# ML estimates for possibly hypothetical materials (not simulated directly)

With ML-r2SCAN with HSE06 band edges, we obtain for interstitial Dy in Dy2Ge6Se9 in R-3m (in the growth that favours it most) (remark: further charges may be stable) a defect formation energy at the valence band maximum (q = +2) of 2.02 eV. Calculations on Hg12H18Cd3N12O2Se4 in No. 2 with ML-r2SCAN + SOC yield a spin splitting ΔCB of 0.0 meV. Calculations on Ni2GeMo in No. 215 with ML-r²SCAN yield a heat of formation with spin-orbit effects included of -0.06 eV atom⁻¹. With ML-r2SCAN+rVV10 shifted to the HSE06 gap, we obtain for C12H16O7 in No. 2 a threshold energy for direct absorption of 1 per micrometer of 5.17 eV.